These calculated values have been blurred a little, so none is exact

* sapphire (Al₂O₃), Hf-on-Al substitution complexed with a Ge-on-Al substitution (Hf_Al–Ge_Al): approximate DFT-HSE06 double acceptor level (−2/−1) above Ev 7.1 eV
* Ge (#227), diffusion of interstitial vanadium, diamond-cubic, q=+2, unpaired electrons: 3: approximate DFT-r2SCAN E_mig for 3D diffusion 0.59 eV